# Estimates from a network trained on simulations for known or invented materials (not first-principles results)

ML-r2SCAN+rVV10 run on Na (100) (Im-3m)/Mg2SnO4 (001) (Imma) [spinel (100)] interface, fit 3 (remark: this method failed a lab check) finished: work of separation = 1.3 J/m²
ML-r2SCAN+rVV10 run on Immm Sr2PdO3(001) on F-43m CdTe(110) (remark: this method failed a lab check) finished: work of separation = 0.4 J/m²
ML-PBEsol+U run on Li2MnVF6 (R3) (remark: without LO-TO splitting) finished: top optical phonon = 499 cm-1
ML-r2SCAN+rVV10 run on Ni2GaAlS5 (P3m1) finished: mean electron mass = 1.3 m_e
ML-r2SCAN on a learned potential's paths run on Be2Ga2Ni3Pt2Rh2 (P-3m1), vacancy-mediated Ni self-diffusion, path: the easiest finished: migration barrier = 1.6 eV
ML-r²SCAN run on KZnO (I4/mmm) finished: static permittivity = 6.4
ML-HSE run on Dy2MgHfO6 (P2_1/c) finished: electronic permittivity = 3.8
ML-r2SCAN+rVV10 run on Rb2Ni4Cl5F5 (Cmcm) finished: mean electron mass = 13 m_e
ML-r2SCAN+rVV10 run on Mn2TeS (R3m) (remark: without LO-TO splitting) finished: top optical phonon = 306 cm-1
ML-r²SCAN run on glassy Ca–Ge–Sb (28 at.% Ca, 43 at.% Ge and 29 at.% Sb) (remark: a learned potential made the glass) finished: static dielectric constant = 25
an ML model of a dielectric-dependent hybrid + spin-orbit coupling run on LaScO3/Sr0.5Pb0.5HfO3 on SrHf0.75Sn0.25O3(001) (remark: this method failed a lab check) finished: hole barrier from the first layer into the second = -0.8 eV
ML-r2SCAN+rVV10 run on Cu2IrCl8 (P-1) finished: mean electron mass = 11 m_e
ML-r2SCAN+rVV10 with HSE06 band edges run on Ba (110) bonded to CaO (001) (rock salt structure) finished: electron barrier = 1.4 eV
ML-r2SCAN+rVV10 with HSE06 band edges run on Zr (0001) bonded to ZnGa2O4 (001) (spinel structure) finished: electron barrier = 0.3 eV
ML-HSE run on Cs8In2O7 (P3221) finished: estimated band gap = 3.1 eV
ML-r²SCAN run on barium orthosilicate (Ba2SiO4) (P2_1/m) finished: energy of formation = -3.2 eV/atom
ML-DD-RSH-CAM run on CaBr2·6H2O (P321), In_Br defect (remark: further charges may be stable) finished: transition level above valence band (0/-1) = 5.3 eV
ML-HSE run on LiHg2AlSe4 (P3_121) finished: estimated band gap = 2.0 eV
ML-r²SCAN run on Fe11O12(1 0 0) surface (P-1) finished: ionization energy = 3.8 eV
ML-GW (G0W0@r2SCAN) run on Ca2ZnWO6 (I4/m) finished: estimated band gap = 5.0 eV
ML-r²SCAN run on Mg4Cu4Sn3Ge(1 1 1) surface (P-43m) finished: surface energy = 1.0 J/m2
ML-r2SCAN with hybrid band edges run on amorphous Ti2Lu2O7/4H-SiC interface (remark: a learned potential made the glass; this method failed a lab check) finished: electron barrier = -0.2 eV
ML-r²SCAN run on (Te,La)Ox-inserted amorphous SiO2/HfO2 (inserted cations: 75% Te, 25% La) (remark: a learned potential made the glass; this method failed a lab check; the HfO2 is largely crystalline) finished: threshold shift = -0.73 V
ML-r²SCAN run on Y3Ru2Ge (P4/mmm) finished: energy of formation = -0.5 eV/atom
ML-r²SCAN run on Lu3Hf2N4 (P-3m1) finished: bulk modulus = 178 GPa
ML-r²SCAN run on amorphous In72Sn13Si11Mo4 oxide (remark: a learned potential made the glass) finished: static dielectric constant = 15
ML-r²SCAN run on K2HgSnS4 (C2), (100) surface finished: ionization energy = 6.0 eV
ML-r²SCAN run on MnFePtAl (F-43m) finished: plasma frequency = 3.4 eV
ML-r2SCAN+U run on CdCr2F6 (P-1), absolute temperature 300 K finished: isotopically pure lattice thermal conductivity = 2.3 W/(m K)
ML-r2SCAN+rVV10 run on amorphous Fe78Hf15Ta7 oxide (remark: a learned potential made the glass) finished: density = 6.4 g/cm³
ML-r2SCAN+rVV10 run on GeAtBr (P3m1) (remark: without LO-TO splitting) finished: top optical phonon = 177 cm-1
ML-r2SCAN+rVV10 run on KV4InPt2 (P-3m1) finished: estimated band gap = 0.0 eV